# Properties predicted by machine learning for materials that may not exist (not calculations)

When a (100)-oriented surface of Nb₂Ni₃Pt₄ [#12] is calculated with ML-DFT-r2SCAN, the surface energy is 2.3 J/m².